Formula; Symmetry; Theory; Remark; Result
(3-2-12) rhombohedral SnV(PO4)3 surface; R-3, No. 148; ML-r2SCAN; -; ionization potential 8.2 eV
triclinic KW2O4; P-1, No. 2; ML-HSE06; -; formation energy -1.9 eV per atom
hexagonal lanthanum fluoride sulfide (LaSF); P63/mmc, No. 194; ML-r2SCAN; -; mean lattice thermal conductivity with one isotope of each element at 300 K by the Boltzmann equation in r2SCAN 5 W/(m K)
TaGeSe4; Pmma; ML-HSE06+D3; -; formation energy -0.6 eV per atom
Ni(001) on WSi-ended W5Si3(110) (W5Si3 structure); -; ML-r²SCAN+rVV10; this method failed a lab check; work of separation 5.0 J/m²
CoGa(110) (Pm-3m) on a TiO2(101) (I41/amd) substrate; -; ML-r²SCAN+rVV10 with HSE06 band edges; this method failed a lab check; electron barrier 0.2 eV
(20-25) rhombohedral ScAs3S6 surface; R3, No. 146; ML-r²SCAN+rVV10; -; surface energy 0.3 J/m²
KYF4; P21/c; ML-r2SCAN; without LO-TO splitting; highest zone-center phonon frequency 491 cm⁻¹